Approximate values: calculated results with some random noise added.

Entry for a defect pair of an Al atom occupying a Si lattice site and an Y atom occupying a Hf lattice site in zircon-type hafnium silicate: approximate r²SCAN binding energy (positive if they attract) (Al_Si(-1) + Y_Hf(-1) → Al_Si–Y_Hf(-2)) = about -0.66 eV.
Entry for Hf-vacancy-assisted migration of Hf-site W in polar orthorhombic hafnium oxide (q = -2): approximate r²SCAN upper bound on the migration barrier (in all three dimensions) = about 4.24 eV.
Within approximate HSE, the transition level below conduction band (+5/+4) for a defect pair of a C atom occupying a N lattice site and a Li atom occupying an Al lattice site in wurtzite aluminum nitride (remark: C_N–Li_Al(+5) can rearrange into a lower defect; C_N–Li_Al(+5) may not be converged; C_N–Li_Al(+4) can rearrange into a lower defect; C_N–Li_Al(+4) may not be converged; C_N–Li_Al can rearrange into a lower defect) comes to 5.4 eV.
We report the approximate r²SCAN segregation energy per defect for a (112̄1) GB in Ru with S occupying interstitial sites 1 and 2 and substituting for Ru at both the expanded and compressed sites as -1.70 eV.
[approximate HSE] The binding energy (positive if they attract) (between neutral defects) for a defect pair of a C atom occupying an Al lattice site and a Ti atom occupying an Al lattice site in α-alumina (remark: C_Al–Ti_Al(0) has rearranged away from the named sites) is 1.16 eV.
For a system consisting of a defect pair of a Ga atom occupying a Si lattice site and a Mg atom occupying a Si lattice site in alpha-quartz silica (#154), the approximate HSE transition level above valence band (-1/-2) is about 3.06 eV.
Question: For Ca migration by the interstitial mechanism in TiO2 (I41/amd, anatase, charge +2), what is the migration barrier (in all three dimensions) in approximate HSE? Answer: about 0.7 eV.
Checked the approximate r²SCAN free energy of segregation to grain boundaries for Hf in Ta at 800 K and got about -0.45 eV.
Density functional theory with approximate HSE puts the transition level below conduction band (-1/-2) for N on O's site next to Ta on Hf's site in monoclinic HfO2 (P21/c) at -0.11 eV.
For the transition level above valence band (+3/+1) for a defect pair of a Cl atom occupying a C lattice site and interstitial O in 4H-silicon carbide (#186), the approximate HSE value is about 0.1 eV.
Approximate r2SCAN+rVV10 with HSE06 band edges hole barrier for the trigonal Co₂AlSi₂(0001)/rock-salt CdO(100) contact (remark: this method failed a lab check: a barrier's change between two metals on one substrate): 1.9 eV.
Next is Bᵢ diffusion in bixbyite scandium oxide (q = +3), where approximate HSE puts the migration barrier (in all three dimensions) at about 2.5 eV.
Checked the approximate HSE binding energy (positive if they attract) (between neutral defects) for a defect pair of a Fe atom occupying a Ga lattice site and interstitial H in monoclinic gallium oxide and got 0.9 eV.
The binding energy (positive if they attract) (between neutral defects) for a defect pair of a Ge atom occupying a Si lattice site and interstitial Li in α-quartz silica, according to approximate HSE, is about 1.63 eV.
Property: binding energy (positive if they attract) (C_O(+1) + Si_Hf(0) → C_O–Si_Hf(+1)); system: a defect pair of a C atom occupying an O lattice site and a Si atom occupying a Hf lattice site in hafnium oxide (HfO₂) (#29); approximate r²SCAN value: 2.65 eV.
